Crystal  Symmetry  Case  Method  Remark  Result
interface of Al$_{0.4375}$Ga$_{0.5625}$Sb with In$_{0.8125}$Ga$_{0.1875}$As (substrate: In$_{0.3125}$Ga$_{0.6875}$Sb(001))  -  -  ML-HSE06+SOC  this method failed a lab check  CBO (second layer relative to the first layer) -1.20 eV
Bi$_3$AsTe$_3$S$_3$  Cm  point defect v$_{\mathrm{As}}^{×}$, under arsenic-rich conditions  ML-DFT-r2SCAN  -  defect formation enthalpy ΔH$_f$ 1.54 eV